* interface of PbTi0.75Zr0.25O3 with NaSbO3 grown on SrTiO3(001): an ML model of a dielectric-dependent hybrid + spin-orbit coupling (remark: this method failed a lab check) valence band step from NaSbO3 to PbZr0.25Ti0.75O3 1.9 eV
* amorphous Al46Ni31Mg23 oxide: ML-DFT (r2SCAN) (remark: a learned potential made the glass) static dielectric constant 10